| Formula | Space group | System | Functional | Remark | Result |
|---|---|---|---|---|---|
| GdVO4 (100)/monoclinic BiVO4 (010) stack | - | - | ML-r2SCAN+rVV10 with HSE06 band edges | 4f levels left out | band offset VBM(GdVO4) − VBM(BiVO4) -0.79 eV |
| monolayer PtS2 on ZrC(100) | - | - | ML-r2SCAN+rVV10 with HSE06 band edges | this method failed a lab check | Schottky barrier Φ_n 0.60 eV |
| CoZn18Nb2Hf3 | #123 | - | ML-r²SCAN | - | heat of formation -0.18 eV per atom |
| PbHo3N | #221 | - | ML-r²SCAN | 4f levels left out | estimated band gap E_g 0.00 eV |
| ReSi2GeP3 | R3m | (01-18) surface, from the bulk band edges | ML-r²SCAN | - | IP 4.98 eV |
| H9Se2S4N15 | P2/m | - | ML-r2SCAN+rVV10 | - | CBM effective mass 3.6 m_e |
| RbHoO2 (10-14)/Cu2CdSnS4 (001) stack | - | - | ML-r2SCAN+rVV10 with HSE06 band edges | 4f levels left out | band offset VBM(RbHoO2) − VBM(Cu2CdSnS4) -1.05 eV |
| amorphous Al60Si30La10 oxide | - | - | ML-r²SCAN | a learned potential made the glass | estimated bandgap with tail states 4.25 eV |
| amorphous SiBON (24.7 at.% Si, 16.5 at.% B, 28.2 at.% O and 30.6 at.% N) | - | - | ML-r2SCAN+rVV10 | a learned potential made the glass | Young's modulus 124 GPa |
| amorphous zinc silicon tin oxide (Si/(Zn+Si+Sn) = 0.33, Sn/(Zn+Si+Sn) = 0.2) | - | - | ML-r2SCAN+rVV10 | a learned potential made the glass | Young's modulus 90 GPa |
| NbAs2 (20-1)/LiO (10-12) stack | - | - | ML-r2SCAN+rVV10 | this method failed a lab check | work of separation 2.18 J/m² |
| SnPdLi4 | #156 | - | ML-r²SCAN | - | intrinsic resistivity at 300 K 19.4 μΩ cm |
| junction between In0.1875Al0.125Ga0.6875As and Zn0.8125Mg0.1875S0.75Te0.25 on a (001) GaAs substrate | - | - | ML-HSE06+SOC | this method failed a lab check | band offset VBM(In0.1875Al0.125Ga0.6875As) − VBM(Zn0.8125Mg0.1875S0.75Te0.25) 0.84 eV |
| Ca6FeCrN6 | Amm2 | - | ML-DD-r2SCANH with spin-orbit coupling | - | estimated band gap E_g 1.61 eV |
| Cu5Ga2Mg | I4/mcm | - | ML-r²SCAN | - | unscreened plasma frequency 6.99 eV |
| amorphous hafnium gallium germanium oxide (Ga/(Hf+Ga+Ge) = 0.27, Ge/(Hf+Ga+Ge) = 0.1) | - | - | ML-r2SCAN+rVV10 | a learned potential made the glass | energy of formation ΔE_f -3.11 eV per atom |